Machine-learning estimates, not calculations

| Formula | Space group | System | Theory | Result |
|---|---|---|---|---|
| monoclinic HfO2 | P21/c | substitutional Sn on the Hf site with a single As atom replacing Hf as its nearest neighbour | estimated HSE06 | binding energy when E_F lies at mid-gap 0.19 eV |
| wurtzite GaN | P63mc | extra, interstitial beryllium atom beside oxygen in place of one nitrogen atom | ML-HSE06 | E_B (neutral) 0.04 eV |
| wurtzite AlN | - | nearest-neighbor pair of a C_i interstitial and lithium in place of one aluminum atom | estimated HSE06 | binding energy (positive if they attract) (between neutral defects) 4.95 eV |
| β-Ga2O3 | - | extra O atom between lattice sites adjacent to Zn substituting for Ga | estimated HSE06 | binding energy (positive if they attract) (between neutral defects) 1.29 eV |
| silicon | - | Ag on Si's site next to Ga on Si's site | estimated HSE06 | complex binding energy with E_F at the conduction band's bottom 0.29 eV |
| 4H-silicon carbide | - | substitutional vanadium on the Si site next to substitutional vanadium on the Si site | estimated HSE06 | binding energy (positive if they attract) (vanadium_Si(0) + vanadium_Si(0) → vanadium_Si–vanadium_Si(0)) 0.48 eV |
| β-Si3N4 | - | Mn_i interstitial beside a S_N substitution | estimated HSE06 | energy gain upon S_N(0) + Mn_i(0) → S_N–Mn_i(0) 1.31 eV |
| zinc-blende InP | F-43m | Ge_In substitutional defect as a nearest neighbour of a vacant P site | ML-predicted HSE06 | binding energy evaluated at the conduction band's bottom 0.59 eV |